Estimated by a model fitted to DFT

Within ML-predicted r2SCAN+rVV10, ScPd<sub>3</sub>(110) with a Ti<sub>2</sub>AlN(0001) overlayer is found to have a work of separation per unit area of 4.53 J/m2.